{"formula": "amorphous Ge–Sb–Te–Se (29 at.% Ge, 13 at.% Sb, 21 at.% Te and 37 at.% Se)", "xc": "ML-DFT-r2SCAN", "remark": "a learned potential made the glass", "static relative permittivity εr": 21.7}
{"formula": "amorphous Zr91Si6Cr3 oxynitride with 50% N", "xc": "ML-DFT-r2SCAN", "remark": "a learned potential made the glass", "static relative permittivity εr": 28.1}